Values estimated by a neural network for materials that may not exist (not simulated directly).

With ML-r2SCAN with hybrid band edges, we obtain for a GaN channel with an a-La0.8In0.2O1.5 dielectric (remark: a learned potential made the glass; this method failed a lab check) a conduction band offset (CBO, La0.8In0.2O1.5 relative to GaN) of 0.84 eV. Calculations on the interface of AlGaAs (Al content 43.75%) with AlP grown on AlP(001) with ML-HSE06 + spin-orbit coupling (remark: this method failed a lab check) yield a valence band discontinuity ΔEv (positive if higher in Al0.4375Ga0.5625As) of 1.08 eV.